| Formula | Space group | System | Functional | Remark | Result |
|---|---|---|---|---|---|
| AgInO2 | R-3m | Sb on O's site | ML-r²SCAN with HSE06 band edges | further charges may be stable | (0/-) charge transition level above the VBM 1.51 eV |
| InAgRb4O | Cmcm | - | ML-DFT-r2SCAN | - | bare plasma frequency ωpl 1.62 eV |
| Sn2Pt2NbLa | P-1 | - | ML-DFT-r2SCAN | - | modulus of rigidity 46.7 GPa |
| VCuO3 | C2/c | - | ML-DFT-r2SCAN | - | r2SCAN high-frequency relative permittivity 10.0 |
| Fd-3m MgCu2(110) on I-42d CuBS2(110) | - | - | ML-r²SCAN+rVV10 with HSE06 band edges | this method failed a lab check | electron injection barrier 1.34 eV |
| AlNiGa3O7 | P6_3 | - | ML-r²SCAN+U | - | predicted band-gap energy 3.06 eV |
| Ir3Mg5O12 | P-62m | - | ML-DFT-r2SCAN | - | ΔHf -1.85 eV/atom |
| Pnma SnS(100) on I41/amd TaBO4(110), fit 2 | - | - | ML-r²SCAN+rVV10 | this method failed a lab check | work of separation W_sep 0.29 J m⁻² |
| C8H4O4Zn(011) slab | P2_1/c | - | ML-DFT-r2SCAN | - | ionization potential (IP) 6.55 eV |
| ZnCu2SiP4 | Pmn2_1 | - | ML-DFT-r2SCAN | - | electronic dielectric constant 12.4 |
| AlK2ClF4(211) slab | P4/mmm | - | ML-DFT-r2SCAN | - | surface energy 0.35 J m⁻² |
| NbB2 on diamond(110) | - | - | ML-r²SCAN with HSE06 band edges | this method failed a lab check | electron injection barrier 4.38 eV |
| ScPa | I-42m | - | ML-r²SCAN+rVV10 | - | bulk modulus B 75 GPa |
| Hf2Te3S3 | Pm | (001) surface | ML-RPBE | - | ΔE_N (RPBE) 1.79 eV |
| YSr4CsAs4(10-1) slab | P2_1/m | - | ML-DFT-r2SCAN | - | ionization potential (IP) 2.79 eV |
| ScI3 | Cmcm | (010) surface, from the bulk band edges | ML-DFT-HSE06 | - | ionization potential (IP) 6.39 eV |
| Zn4TeSe3 | R3m | interstitial Te | ML-r²SCAN with HSE06 band edges | further charges may be stable | (0/-) charge transition level above the VBM 1.27 eV |
| Ca4Al6O13 (100) (I-43m)/Cu2O (110) (Pn-3m) interface, coincidence cell 3 | - | - | ML-r²SCAN+rVV10 with HSE06 band edges | - | valence band discontinuity ΔEv (positive if higher in Ca4Al6O13) -2.77 eV |
| GaFe5AsPd8Pt | C2/m | - | ML-DFT-r2SCAN | - | bulk modulus B 173 GPa |
| InZn3Ta4(011) slab | Pmmm | - | ML-DFT-r2SCAN | - | surface energy 2.02 J m⁻² |
| Pd2IrZn6 | I4mm | - | ML-DFT-r2SCAN | - | ΔHf -0.35 eV/atom |
| stannite CdCu2GeS4 | - | - | ML-DFT-r2SCAN | - | mh 0.88 m₀ |
| Ta2Co/CdS (0001) contact | - | - | ML-DFT-r2SCAN | - | interface energy E_int 0.17 J m⁻² |
| Lu2Sr2O7 | Imma | - | ML-DFT-HSE06 | - | ΔHf -2.68 eV/atom |